A fitted model's guesses (not calculations):

Task: estimate the ML-DFT (r2SCAN) result for a CoW15B16(100) slab [C2].
Answer: OOH adsorption energy (r2SCAN) 2.47 eV

Q: What does ML-DFT (r2SCAN) give for a CuSr2Ba(010) slab [Cmcm]?
A: The r²SCAN adsorption energy of O is -2.53 eV.

Task: estimate the ML-RPBE result for the (001) surface of La5Sc9MoO24 [P21/c].
Answer: HCOO adsorption energy using the revised PBE functional of Hammer, Hansen and Nørskov -0.42 eV

Task: estimate the ML-RPBE result for the (321) surface of Fe18Co3Pd3Pt8 [Im-3m].
Answer: RPBE ΔE_ads(*H) -0.44 eV